Surrogate-model predictions

Compound & Space group & Case & Method & Remark & Result \\
\hline
rhombohedral lanthanum aluminum oxide & R$\bar{3}$c, rhombohedral & interstitial tin (Sn$_\text{i}$) diffusion, net charge 0 & estimated HSE06 & - & migration barrier 0.94 eV \\
BAs & F-43m & H migration by the interstitial mechanism, zinc-blende, charge +1 & ML-predicted HSE06 & - & migration barrier 0.66 eV \\
monoclinic HfO2 & P21/c & Ti on Hf's site next to interstitial Cr & surrogate HSE06 & - & pair binding energy (positive = bound) for (Ti$_\text{Hf}$–Cr$_\text{i}$) (q = -1) from Ti$_\text{Hf}$ (q = -1) + Cr$_\text{i}$ (q = 0) 0.55 eV \\
alpha-Al2O3 & R-3c & Be on Al's site next to N on O's site & ML-HSE06 & shallow levels aren't counted & ε(-/2-) − E$_{v}$ 3.9 eV \\
4H-SiC & P63mc & Bi on C's site next to Ti on Si's site & estimated HSE06 & - & pair binding energy (positive = bound) for Fermi energy at the valence band edge 0.82 eV \\
monoclinic gallia & - & chlorine-sulfur pair (Cl$_\text{i}$–S$_\text{O}$) & ML-estimated HSE06 & shallow levels aren't counted & ε(0/-) − E$_{v}$ 3.6 eV \\
m-zirconium oxide & - & nitrogen-germanium pair (N$_\text{i}$–Ge$_\text{Zr}$) & ML-HSE06 & - & pair binding energy (positive = bound) for (Ge$_\text{Zr}$–N$_\text{i}$) (q = +5) from Ge$_\text{Zr}$ (q = +1) + N$_\text{i}$ (q = +3) + h⁺ 1.51 eV \\
bixbyite yttrium(III) oxide & Ia$\bar{3}$, cubic & interstitial sulfur (S$_\text{i}$) diffusion, doubly negative & ML-estimated r2SCAN & - & migration barrier 1.71 eV \\
α-quartz germanium oxide & - & hafnium-carbon pair (Hf$_\text{Ge}$–C$_\text{O}$) & surrogate HSE06 & - & pair binding energy (positive = bound) for (C$_\text{O}$–Hf$_\text{Ge}$) (q = +1) from C$_\text{O}$ (q = +1) + Hf$_\text{Ge}$ (q = 0) 0.5 eV \\
2H-molybdenum(IV) sulfide & - & scandium-nitrogen pair (Sc$_\text{Mo}$–N$_\text{S}$) & ML-predicted HSE06 & - & pair binding energy (positive = bound) for (N$_\text{S}$–Sc$_\text{Mo}$) (q = -3) from N$_\text{S}$ (q = -1) + Sc$_\text{Mo}$ (q = -2) -0.69 eV \\
zinc(II) oxide & - & beryllium-vacancy pair (Be$_\text{i}$–V$_\text{Zn}$) & ML-estimated HSE06 & - & pair binding energy (positive = bound) for (V$_\text{Zn}$–Be$_\text{i}$) (q = 0) from V$_\text{Zn}$ (q = -2) + Be$_\text{i}$ (q = +2) 4.15 eV \\
indium(III) phosphide & - & complex formed by the vanadium interstitial and an oxygen substitutional on phosphorus & estimated HSE06 & - & pair binding energy (positive = bound) for (O$_\text{P}$–vanadium$_\text{i}$) (q = +3) from O$_\text{P}$ (q = +1) + vanadium$_\text{i}$ (q = +2) -0.2 eV \\
wurtzite GaN & P63mc & Sc on Ga's site next to interstitial Ni & surrogate HSE06 & - & pair binding energy (positive = bound) for neutral pair from neutral constituents 0.27 eV \\
aluminum nitride & - & chlorine-vacancy pair (Cl$_\text{i}$–V$_\text{Al}$) & ML-predicted HSE06 & - & pair binding energy (positive = bound) for (V$_\text{Al}$–Cl$_\text{i}$) (q = -2) from V$_\text{Al}$ (q = -3) + Cl$_\text{i}$ (q = +1) 4.45 eV \\
alpha-quartz silicon dioxide & - & fluorine-beryllium pair (F$_\text{i}$–Be$_\text{Si}$) & ML-estimated HSE06 & - & pair binding energy (positive = bound) for neutral pair from neutral constituents 1.95 eV \\
cubic diamond (carbon) & - & antimony-germanium pair (Sb$_\text{C}$–Ge$_\text{C}$) & ML-estimated HSE06 & - & pair binding energy (positive = bound) for Fermi energy at mid-gap -2.87 eV \\
rutile SnO2 & P42/mnm & Mo on Sn's site next to interstitial H & ML-HSE06 & shallow levels aren't counted & ε(3+/2+) − E$_{v}$ 1.72 eV \\
anatase titania & I4$_{1}$/amd, tetragonal & interstitial indium (In$_\text{i}$) diffusion, singly positive & ML-HSE06 & - & migration barrier 0.92 eV \\
Si2N2O & Cmc21 & B migration by the interstitial mechanism, orthorhombic, charge +1 & ML-r2SCAN & - & migration barrier 1.39 eV \\
zinc-blende SiGe & F-43m & Sb on Si's site next to interstitial Na, an ordered alloy & estimated HSE06 & - & pair binding energy (positive = bound) for (Sb$_\text{Si}$–Na$_\text{i}$) (q = +2) from Sb$_\text{Si}$ (q = +1) + Na$_\text{i}$ (q = +1) -0.28 eV \\
diamond cubic Si & Fd-3m & interstitial Cu next to interstitial F & surrogate HSE06 & - & pair binding energy (positive = bound) for Fermi energy at mid-gap 0.4 eV \\
zinc telluride & - & sodium-manganese pair (Na$_\text{i}$–Mn$_\text{i}$) & ML-HSE06 & shallow levels aren't counted & E$_{c}$ − ε(2+/+) 1.03 eV \\
TiN & Fm-3m & H migration by the vacancy mechanism, rock-salt, on Ti's site, paired with a vacancy of Ti & ML-predicted r2SCAN & - & migration barrier 2.31 eV \\
CaF2 & Fm-3m & As migration by the interstitial mechanism, fluorite-type, charge -1 & surrogate r2SCAN & - & migration barrier 0.65 eV \\
rhombohedral yttrium oxyfluoride & R$\bar{3}$m, rhombohedral & interstitial beryllium (Be$_\text{i}$) diffusion, doubly positive & ML-HSE06 & - & migration barrier 1.13 eV \\
NiSi & Pnma & W migration by the vacancy mechanism, orthorhombic, on Si's site, paired with a vacancy of Si & surrogate r2SCAN & - & migration barrier 1.91 eV \\
bixbyite indium sesquioxide & Ia$\bar{3}$, cubic & silicon-manganese pair (Si$_\text{O}$–Mn$_\text{In}$) & ML-predicted HSE06 & - & pair binding energy (positive = bound) for (Mn$_\text{In}$–Si$_\text{O}$) (q = 0) from Mn$_\text{In}$ (q = 0) + Si$_\text{O}$ (q = 0) 1.11 eV \\
2H-tungsten diselenide & P6$_{3}$/mmc, hexagonal & silicon-oxygen pair (Si$_\text{W}$–O$_\text{Se}$) & ML-predicted HSE06 & shallow levels aren't counted & ε(-/2-) − E$_{v}$ 0.76 eV \\
aluminum arsenide & - & interstitial tantalum (Ta$_\text{i}$) diffusion, net charge +4 & ML-predicted HSE06 & - & migration barrier 2.05 eV \\
beta-silicon nitride & P6$_{3}$/m, hexagonal & complex formed by the vanadium interstitial and a titanium substitutional on silicon & ML-HSE06 & - & pair binding energy (positive = bound) for (Ti$_\text{Si}$–vanadium$_\text{i}$) (q = +2) from Ti$_\text{Si}$ (q = 0) + vanadium$_\text{i}$ (q = +2) 0.32 eV \\
zinc-blende ZnS & F-43m & Hf on Zn's site next to Sr on Zn's site & estimated HSE06 & shallow levels aren't counted & E$_{c}$ − ε(2+/+) 0.88 eV \\
antiferrodistortive strontium titanium oxide & - & niobium-lanthanum pair (Nb$_\text{Ti}$–La$_\text{Sr}$) & ML-predicted HSE06 & - & pair binding energy (positive = bound) for (La$_\text{Sr}$–Nb$_\text{Ti}$) (q = +2) from La$_\text{Sr}$ (q = +1) + Nb$_\text{Ti}$ (q = +1) -0.16 eV \\